# Surrogate-model predictions for real and hypothetical materials (not calculations)

CrH16Si8O2Br2(0 0 1) surface in P-1, triclinic, from the bulk band edges
functional: ML-r2SCAN+rVV10
ionisation energy: 4.30 eV